ML estimates for known or invented materials (not first-principles results)

* orthorhombic Mg2ZrPd9 in Cmmm, #65: ML-r²SCAN estimated Eg 0.0 eV
* trigonal K4Rb3PaCl12 in P3m1, #156: ML-r²SCAN+rVV10 hole effective mass 14 mₑ
* tetragonal CsLaBAs4Ru4Rh2 in P4/mmm, #123, (001) surface plane: ML-r²SCAN work function φ 1.3 eV
* Ge0.33As0.15Se0.41S0.11 glass: an ML model of a learned potential mass density ρm 4.2 g cm⁻³
* triclinic NbP2S6 in P1, #1, P vacancy, growth conditions giving the lowest defect formation energy: ML-r²SCAN+rVV10 with HSE06 band edges (remark: further charges may be stable) ΔHf (EF = E_VBM + Eg/2) 1.5 eV
* MoB2 (01-12) [R-3m] deposited on Ta3N5 (001) [Cmcm]: ML-r²SCAN+rVV10 with HSE06 band edges (remark: this method failed a lab check) n-SBH 0.2 eV
* monoclinic Cu3ScO6 in P2_1/c, #14, for T = 300 K: ML-r²SCAN+rVV10 κL (isotopically pure) 9 W/(m·K)
* In3Ga9Sn2 in Immm: ML-r²SCAN formation energy from the elements 0.1 eV/atom
* amorphous Si54Sr38Ti8 oxide: ML-r²SCAN (remark: a learned potential made the glass) formation energy -3.1 eV/atom
* orthorhombic Ba2SmInTe5 in Cmc2_1, #36: ML-r²SCAN+rVV10 K0 32 GPa
* wolframite InNbO4, O vacancy: ML-DD-RSH-CAM (remark: further charges may be stable) ε(+/0) − Ev 4.2 eV
* interface between Sn and c-BN (110): ML-r²SCAN energy per unit interface area 3.4 J m-2
* SiBOxNy glass (Si:B = 80:20, O:N = 72:28): ML-r²SCAN+rVV10 (remark: a learned potential made the glass) formation energy -2.3 eV/atom
* tetragonal Li6MoN4 in P4_2/nmc, #137, (110) surface plane: ML-r²SCAN ionisation energy 3.9 eV
* monoclinic ZnP2O6 in C2/m, #12, P_Zn–Zn_P double antisite, charge: 0: ML-r²SCAN formation energy of a pair of neighbouring anti-site defects 4.9 eV
* AlGe2As in I-42d, temperature: 300: ML-r²SCAN κL (avg., isotopically pure, 300 K, r2SCAN-BTE) 37 W/(m·K)